# ML estimates

1. NbMoSi4 in P4/mmm, tetragonal: ML-r2SCAN unscreened plasma energy (minimum over polarisation directions) 2.84 eV
2. ZrC in P-6m2, hexagonal: ML-r2SCAN unscreened plasma energy (minimum over polarisation directions) 2.69 eV
3. Y2Au4RuAl3 in P-4m2, tetragonal: ML-r2SCAN unscreened plasma energy (minimum over polarisation directions) 2.81 eV
4. Zr8V8CdIn3 in P3m1, trigonal: ML-r2SCAN unscreened plasma energy (minimum over polarisation directions) 1.27 eV
5. Y3Zn4In7 in C2/m, monoclinic: ML-r2SCAN unscreened plasma energy (minimum over polarisation directions) 3.29 eV
6. LaPd2GaSb in P4/nmm: ML-r2SCAN unscreened plasma energy (minimum over polarisation directions) 3.57 eV
7. Mg3NiAg2 in P4/mmm, tetragonal: ML-r2SCAN unscreened plasma energy (minimum over polarisation directions) 6.63 eV
8. V6Mn5Ga in Immm, orthorhombic: ML-r2SCAN unscreened plasma energy (minimum over polarisation directions) 3.33 eV
9. SrMgFe2Zn in I-4m2, tetragonal: ML-r2SCAN unscreened plasma energy (minimum over polarisation directions) 2.84 eV
10. Nb4AsSe3 in I4/mmm, tetragonal: ML-r2SCAN unscreened plasma energy (minimum over polarisation directions) 1.93 eV
11. Zr6In5Ag in Immm: ML-r2SCAN unscreened plasma energy (minimum over polarisation directions) 3.12 eV
12. CeNiSn in Pnma, orthorhombic: ML-r2SCAN unscreened plasma energy (minimum over polarisation directions) 1.66 eV
13. Sc3Ta16TiNb5V15 in P4/mmm, tetragonal: ML-r2SCAN unscreened plasma energy (minimum over polarisation directions) 2.39 eV
14. NiPdO in P4/nmm, tetragonal: ML-r2SCAN unscreened plasma energy (minimum over polarisation directions) 2.14 eV
15. Ca2Ru2Ga in Immm: ML-r2SCAN unscreened plasma energy (minimum over polarisation directions) 1.84 eV
16. ScCu2SiGe in P-42m, tetragonal: ML-r2SCAN unscreened plasma energy (minimum over polarisation directions) 4.36 eV
17. Ba3Pd7Ga2 in R-3m, rhombohedral: ML-r2SCAN unscreened plasma energy (minimum over polarisation directions) 2.47 eV
18. Hf3AlReTcNi4W2 in Pmn21, orthorhombic: ML-r2SCAN unscreened plasma energy (minimum over polarisation directions) 1.79 eV
19. Sc2Pt4AlGa in Amm2, orthorhombic: ML-r2SCAN unscreened plasma energy (minimum over polarisation directions) 3.24 eV
20. Mg6IrZn5 in P2/m, monoclinic: ML-r2SCAN unscreened plasma energy (minimum over polarisation directions) 4.91 eV
21. LaRhIrSi2 in I-4m2, tetragonal: ML-r2SCAN unscreened plasma energy (minimum over polarisation directions) 3.44 eV
22. Zr3Ru4Ga in P21/m, monoclinic: ML-r2SCAN unscreened plasma energy (minimum over polarisation directions) 3.15 eV
23. Ti2Y3Cu in P4mm, tetragonal: ML-r2SCAN unscreened plasma energy (minimum over polarisation directions) 1.64 eV
24. Zn2Ga3Ag3SnPd in R-3m, rhombohedral: ML-r2SCAN unscreened plasma energy (minimum over polarisation directions) 5.74 eV